Estimated by a model fitted to DFT

[ML-r²SCAN+rVV10] Pm-3m FeCo(110) on Cmcm ScSi(010): work of separation per unit area = 2.8 J m⁻²
[ML-r²SCAN+rVV10] CaHCl(001) (P4/nmm) covered by BeTe(100) (F-43m): work of separation per unit area = 0.38 J m⁻²
[ML-r²SCAN+rVV10] Ta2O5(100) (C2/c) covered by Pd2Si(0001) (P-62m) (remark: this method failed a lab check: work of separation): work of separation per unit area = 1.03 J m⁻²
[ML-r²SCAN+rVV10] Ti6O(10-10) (P-31c) covered by W2C(010) (Pbcn): work of separation per unit area = 6.86 J m⁻²
[ML-r²SCAN+rVV10] Nb2C(100) (Pnma) covered by Ru2B3(10-11) (P63/mmc): work of separation per unit area = 4.07 J m⁻²
[ML-r²SCAN+rVV10] YCu5(0001) (P6/mmm) covered by Ni3Ge(111) (Pm-3m): work of separation per unit area = 3.69 J m⁻²
[ML-r²SCAN+rVV10] Pnma Ca2GeO4(010) on Pnnm RuP2(001): work of separation per unit area = 1.39 J m⁻²
[ML-r²SCAN+rVV10] La2Si2O7(011) (P21/c) covered by Cu3TaSe4(110) (P-43m): work of separation per unit area = 0.89 J m⁻²
[ML-r²SCAN+rVV10] C(111) (Fd-3m) covered by TiW(110) (Fd-3m) [bcc (110)] (remark: this method failed a lab check: work of separation): work of separation per unit area = 6.67 J m⁻²
[ML-r²SCAN+rVV10] Pm-3n Nb3Te(110) on Fm-3m Rb2S(110) (remark: this method failed a lab check: work of separation): work of separation per unit area = 1.32 J m⁻²
[ML-r²SCAN+rVV10] CuInSe2(101) (I-42d) covered by CrB(010) (Cmcm) (remark: this method failed a lab check: work of separation): work of separation per unit area = 2.34 J m⁻²
[ML-r²SCAN+rVV10] AlN(11-20) (P63mc) covered by ScRh3(111) (Pm-3m) (remark: this method failed a lab check: work of separation): work of separation per unit area = 2.58 J m⁻²
[ML-r²SCAN+rVV10] ScSb(100) (Fm-3m) covered by Sn(101) (I41/amd): work of separation per unit area = 0.84 J m⁻²
[ML-r²SCAN+rVV10] Li3N(10-10) (P6/mmm) covered by ZrTe2(0001) (P-3m1) (remark: this method failed a lab check: work of separation): work of separation per unit area = 0.57 J m⁻²
[ML-r²SCAN+rVV10] Co2AlSi2(01-11) (P-3m1) covered by ScAl3(110) (Pm-3m): work of separation per unit area = 2.89 J m⁻²
[ML-r²SCAN+rVV10] R-3m Pt2Te3(0001) on P63/mmc ScTe(10-13): work of separation per unit area = 1.22 J m⁻²